Estimated by a model fitted to DFT

estimated HSE06 run on bixbyite In2O3 (space group Ia-3), Re on In's site next to Ti on In's site finished: binding energy (positive if they attract) (Re_In(+1) + Ti_In(+1) → Re_In–Ti_In(+2)) = -0.24 eV
ML-predicted HSE06 run on beta-Ga2O3, Zn-Sr pair (Zn_Ga–Sr_Ga) finished: binding energy (positive if they attract) (between neutral defects) = 0.56 eV
surrogate HSE06 run on α-quartz SiO2 (space group P3221), B on Si's site next to interstitial Cu finished: binding energy (positive if they attract) (B_Si(-1) + Cu_i(-1) → B_Si–Cu_i(-2)) = -0.35 eV
ML-HSE06 run on monoclinic ZrO2 (space group P21/c), As on O's site next to F on O's site finished: binding energy (positive if they attract) (As_O(+1) + F_O(+1) → As_O–F_O(+2)) = 0.17 eV
estimated HSE06 run on m-HfO2, Li-Nb pair (Li_i–Nb_Hf) finished: binding energy (positive if they attract) (Nb_Hf(-1) + Li_i(-1) → Nb_Hf–Li_i(-2)) = 0.12 eV
ML-predicted HSE06 run on C (space group Fd-3m), Be on C's site next to interstitial Co finished: binding energy (positive if they attract) (between neutral defects) = 5.86 eV
surrogate HSE06 run on Si, Mn-Sb pair (Mn_i–Sb_Si) finished: binding energy (positive if they attract) (Sb_Si(+1) + Mn_i(+1) → Sb_Si–Mn_i(+2)) = -0.22 eV
ML-HSE06 run on zinc blende Si0.5Ge0.5, Mn-C pair (Mn_i–C_Ge), alloy in an ordered configuration finished: binding energy (positive if they attract) (C_Ge(0) + Mn_i(+1) → C_Ge–Mn_i(+1)) = 0.29 eV